In place of calculations or measurements, all entries below give a machine-learned model's estimate of what the named method would yield. Some random noise has been added.

Next is a film of gold(111) on fluorite-structured nickel disilicide (110) with 8.6e14 B atoms per square centimetre at the interface (remark: not checked against measurements), where surrogate r2SCAN puts the relaxed work of adhesion at 1.7 J/m^2.
For the gold(001)/monoclinic tungsten trioxide-structured tungsten trioxide (001) stack with O at 3/4 monolayer coverage between the layers (remark: not checked against measurements), the surrogate r2SCAN relaxed separation work (lower of the values for leaving the impurity on the film or on the substrate) is 0.1 J/m^2.
Method: surrogate r2SCAN; property: relaxed separation work (lower of the values for leaving the impurity on the film or on the substrate); structure: a film of cobalt aluminide (110) on WSi-terminated W5Si3-structured pentatungsten trisilicide (110) with 13.4 atoms/nm² of F at the interface (remark: not checked against measurements); value: about 0.95 J/m^2.
The value we adopt for the surrogate r2SCAN+rVV10 work of separation of silver(001) in contact with C40-structured tantalum disilicide (11-21) across an interface containing 7.8e14 F atoms per square centimetre (remark: this method has passed no lab check, and failed one on pairs that react) is 0.9 J/m^2.
Going by surrogate r2SCAN, the work of separation (relaxed, with the impurity staying on whichever surface gives the lower energy) for the ruthenium aluminide (110)/fluorite-structured calcium fluoride (110) interface after the addition of 1.1e15 Cl atoms per square centimetre (remark: not checked against measurements) should be 0.0 J/m^2.
With the surrogate r2SCAN functional, the relaxed separation work for silver(111) on TaN-terminated ε-Fe2N-structured ditantalum nitride (11-21) with H at 5.9 atoms per nm² between them (remark: not checked against measurements) works out to 1.63 J/m^2.
At the surrogate r2SCAN+rVV10 level, the work of separation after relaxation for a film of gold(001) on spinel-structured magnesium gallate (001) with 1.0e15 Zr atoms per square centimetre at the interface (remark: this method failed a lab check: a work of adhesion's change between two substrates) is about 2.4 J/m^2.
Here the impurity-modified work of separation for the platinum(001)/matlockite-structured bismuth oxychloride (001) stack with 13.2 atoms/nm² of Mg between the layers (remark: this method failed a lab check: a work of adhesion's change between two substrates) is given by surrogate r2SCAN+rVV10 as about 0.8 J/m^2.
For reference, the surrogate r2SCAN+rVV10 work of separation after relaxation for the barium(110)/rock salt-structured titanium nitride (110) boundary decorated with P at an areal density of 7.9 nm^-2 (remark: this method has passed no lab check, and failed one on pairs that react) is 1.17 J/m^2.
The surrogate r2SCAN number for the relaxed work of separation (impurity left on the energetically preferred surface) of rhodium(111) on Ti-terminated 312 MAX-structured titanium silicon carbide (0001) with a sheet density of 3.5e14 N atoms per cm² trapped beneath the film (remark: not checked against measurements) is 4.2 J/m^2.
For an overlayer of yttrium(0001) on rock salt-structured hafnium carbide (001) with B at 0.89 monolayer coverage at the buried interface (remark: this method has passed no lab check, and failed one on pairs that react), we find the surrogate r2SCAN+rVV10 separation energy per unit area (after relaxation, impurity kept on the side that minimizes the energy) to be 2.9 J/m^2.
Applied to rhombohedral perovskite-structured lanthanum aluminate (11-20) covered first with 12.4 atoms/nm² of N and then with tungsten(110) (remark: this method failed a lab check: a work of adhesion's change between two substrates), surrogate r2SCAN+rVV10 gives the relaxed work of separation (impurity left on the energetically preferred surface) as 1.20 J/m^2.
Surrogate r2SCAN puts the relaxed separation work (lower of the values for leaving the impurity on the film or on the substrate) for gallium oxide (100) (β-gallia type) covered first with H at a coverage of 2/3 ML and then with tin(100) (remark: not checked against measurements) at 0.0 J/m^2.
For the thallium(0001)/Zr-terminated 211 MAX-structured zirconium tin carbide (0001) interface after the addition of N at 0.86 monolayer coverage (remark: this method has passed no lab check, and failed one on pairs that react), surrogate r2SCAN+rVV10 gives the relaxed work of adhesion as 0.7 J/m^2.
In surrogate r2SCAN+rVV10, the relaxed separation work (lower of the values for leaving the impurity on the film or on the substrate) associated with an overlayer of Al3Sc(111) on rhombohedral trifluoride-structured aluminum fluoride (01-12) with 4.2 C atoms per square nanometre at the buried interface (remark: this method failed a lab check: a work of adhesion's change between two substrates) is about 0.9 J/m^2.
The surrogate r2SCAN+rVV10 data give the relaxed film-substrate work of separation for an overlayer of osmium(0001) on Pt-terminated delafossite-structured PtCoO2(0001) with 4.2e14 atoms/cm² of H at the buried interface (remark: this method has passed no lab check, and failed one on pairs that react) as 4.75 J/m^2.
The surrogate r2SCAN value of the work of separation after relaxation for δ-MoN-structured molybdenum mononitride (10-11) covered first with C at 7.0 atoms per nm² and then with tungsten(110) (remark: not checked against measurements) is 2.9 J/m^2.
